Surrogate-model predictions

Compound	Functional	Work of separation [J/m²]
Ima2 Ba2In2O5(100) on R-3m RbTbS2(10-14)	estimated r2SCAN+rVV10	1.3